Estimated by a model fitted to DFT

Calculations on YAg(110) [Pm-3m] grown on BaSnO3(100) [Pm-3m] with ML-r2SCAN+rVV10 (remark: this method failed a lab check: work of separation) yield an ideal work of separation (W_sep) of 3.4 J m-2.
Calculations on NdPt2(110) [Fd-3m] grown on LaCrO3(100) [Pnma] with ML-r2SCAN+rVV10 (remark: this method failed a lab check: work of separation) yield an ideal work of separation (W_sep) of 2.3 J m-2.
With ML-r2SCAN+rVV10, we obtain for Ni(001) on a N-ended MoN(11−20) (δ-MoN structure) substrate (remark: this method has passed no lab check, and failed one on pairs that react) a separation work of 2.7 J m-2.
With ML-r2SCAN+rVV10, we obtain for InN(0001)A [P63mc] grown on KPrO2(0001) [R-3m] an ideal work of separation (W_sep) of 0.9 J m-2.
With ML-r2SCAN+rVV10, we obtain for Fm-3m Ir(111) on Pm-3m ScPt3(111) an ideal work of separation (W_sep) of 4.3 J m-2.
With ML-r2SCAN+rVV10, we obtain for NiAl(110) on a Zr-ended Zr2SnC(0001) (211 MAX structure) substrate (remark: this method has passed no lab check, and failed one on pairs that react) a separation work of 3.9 J m-2.
Calculations on Pm-3m ScAl3(100) on P-6m2 WC(11-20) with ML-r2SCAN+rVV10 yield an ideal work of separation (W_sep) of 3.5 J m-2.
With ML-r2SCAN+rVV10, we obtain for NdB6(111) [Pm-3m] grown on Cu3Au(111) [Pm-3m] an ideal work of separation (W_sep) of 2 J m-2.
With ML-r2SCAN+rVV10, we obtain for YSF(0001) [P63/mmc] grown on CuInSe2(101) [I-42d] an ideal work of separation (W_sep) of 0.5 J m-2.
Calculations on P6/mmm TaB2(0001) on P63/mmc Nb2GaC(0001) with ML-r2SCAN+rVV10 yield an ideal work of separation (W_sep) of 6.8 J m-2.
Calculations on TiSi2(001) [Fddd] grown on MgAg(111) [Pm-3m] with ML-r2SCAN+rVV10 yield an ideal work of separation (W_sep) of 2.2 J m-2.
With ML-r2SCAN+rVV10, we obtain for V(110) on a N-ended MoN(11−20) (δ-MoN structure) substrate (remark: this method has passed no lab check, and failed one on pairs that react) a separation work of 4.7 J m-2.
Calculations on P4/mbm Ta3B2(100) on P-62m Pt2Ge(10-10) with ML-r2SCAN+rVV10 yield an ideal work of separation (W_sep) of 4.4 J m-2.
Calculations on P-6m2 MoC(10-11) on Fm-3m Cu(100) with ML-r2SCAN+rVV10 yield an ideal work of separation (W_sep) of 3.1 J m-2.
Calculations on In(110) [I4/mmm] grown on PbS(110) [Fm-3m] with ML-r2SCAN+rVV10 (remark: this method failed a lab check: work of separation) yield an ideal work of separation (W_sep) of 0.6 J m-2.
Calculations on Zr(10-11) [P63/mmc] grown on Mo2N(101) [I41/amd] with ML-r2SCAN+rVV10 yield an ideal work of separation (W_sep) of 4.5 J m-2.
Calculations on P63/mmc PtSn(10-10) on P63/m Nb3S4(11-20) with ML-r2SCAN+rVV10 yield an ideal work of separation (W_sep) of 0.8 J m-2.
With ML-r2SCAN+rVV10, we obtain for NbN(10-10) [P-6m2] grown on CuAu3(110) [Pm-3m] an ideal work of separation (W_sep) of 1.8 J m-2.
With ML-r2SCAN+rVV10, we obtain for Nb(110) [Im-3m] grown on GaSb(100) [F-43m] (remark: this method failed a lab check: work of separation) an ideal work of separation (W_sep) of 2.6 J m-2.
Calculations on Mo2GaC(10-12) [P63/mmc] grown on ThP(100) [Fm-3m] with ML-r2SCAN+rVV10 yield an ideal work of separation (W_sep) of 2.1 J m-2.
With ML-r2SCAN+rVV10, we obtain for Co2FeAl(110) [Fm-3m] grown on Ca(100) [Fm-3m] an ideal work of separation (W_sep) of 2.4 J m-2.
With ML-r2SCAN+rVV10, we obtain for LiTl(110) [Pm-3m] grown on Ni3Sn4(001) [C2/m] an ideal work of separation (W_sep) of 1.4 J m-2.
With ML-r2SCAN+rVV10, we obtain for Fm-3m PbS(100) on Fm-3m Li2S(111) an ideal work of separation (W_sep) of 0.3 J m-2.
With ML-r2SCAN+rVV10, we obtain for Im-3m Cr(100) on I4/m Hf5Te4(110) an ideal work of separation (W_sep) of 1.7 J m-2.